Learned estimates of DFT results (not simulated directly):

| Compound | Space group | Functional | Interband ε2 at 1.5 eV |
|---|---|---|---|
| ZrMg₄Ga₂Al | R3̄m | ML-r2SCAN meta-GGA | 30.8 |
| Ge₂TeSe₆ | C2/m | ML-r²SCAN+rVV10 | 7.0 |
| Cr₃GeB | I4/mcm | ML-r2SCAN meta-GGA | 24.5 |
| Ta₄In₄PdRu | I4/mmm | ML-r2SCAN meta-GGA | 31.8 |